These calculated values have been blurred a little, so none is exact.

Approximate r²SCAN+rVV10 predicts the work of separation for tetragonal TiAl₃ (001) grown on cubic CdS (100) (remark: this method failed a lab check: work of separation) to be about 2.21 J/m².
Next is cubic Pt (100) grown on monoclinic CaTiSiO₅ (100) (remark: this method failed a lab check: work of separation), where approximate r²SCAN+rVV10 puts the work of separation at about 1.23 J/m².
The predicted work of separation for rhombohedral PtCoO₂ (112̄0) grown on hexagonal BaAgP (101̄0) (remark: this method failed a lab check: work of separation), using approximate r²SCAN+rVV10, is 1.0 J/m².
In the approximate r²SCAN+rVV10 description of cubic TaC (100) grown on tetragonal Nb₅Te₄ (110), the work of separation is about 0.64 J/m².
Density functional theory with approximate r²SCAN+rVV10 puts the work of separation for rock salt-structured VN (001) with a Pt (111) overlayer at about 2.39 J/m².
In approximate r²SCAN+rVV10, the work of separation associated with rhombohedral B₁₃C₂ (011̄2) grown on orthorhombic CaTiO₃ (010) (remark: this method failed a lab check: work of separation) is 3.6 J/m².
At the approximate r²SCAN+rVV10 level, the work of separation for zircon-structured ZrSiO₄ (101) with a Pt (111) overlayer (remark: this method failed a lab check: a work of adhesion's change between two substrates) is 1.29 J/m².
With the approximate r²SCAN+rVV10 functional, the work of separation for hexagonal MoSe₂ (0001) grown on rhombohedral Ba₃P₂O₈ (0001) works out to 0.32 J/m².
Checked the approximate r²SCAN+rVV10 work of separation for cubic YB₆ (111) grown on orthorhombic SrZnO₂ (001) (remark: this method failed a lab check: work of separation) and got 1.04 J/m².
With the approximate r²SCAN+rVV10 functional, the work of separation for tetragonal MgF₂ (100) grown on tetragonal MgTa₂O₆ (100) works out to about 2.46 J/m².
For monoclinic Ag₂ZnSiO₄ (010) grown on trigonal CaMg₂N₂ (101̄1), the approximate r²SCAN+rVV10 work of separation is 1.59 J/m².
For the work of separation for hexagonal YInO₃ (101̄0) grown on orthorhombic Ag₂GeS₃ (010), the approximate r²SCAN+rVV10 value is about 1.0 J/m².
For the work of separation of R-3c Al2O3(01-12) on I41/a SrMoO4(101), approximate r²SCAN+rVV10 yields about 1.4 J/m².
Here the work of separation for Fm-3m ScSe(100) on Fm-3m LaS(100) is given by approximate r²SCAN+rVV10 as 0.8 J/m².
Property: work of separation; system: cubic ThGe (100) grown on cubic K₂SnCl₆ (100) (remark: this method failed a lab check: work of separation); approximate r²SCAN+rVV10 value: 0.60 J/m².
